ML-r2SCAN predicts that the (101) surface of La3Ta2N5S2 in I4/mmm has an average surface stress (f_xx + f_yy)/2 (positive in tension) of 1.36 N/m.

ML-r2SCAN predicts that the (010) surface of Y2Co2SnGeC in Cm has an average surface stress (f_xx + f_yy)/2 (positive in tension) of 0.93 N/m.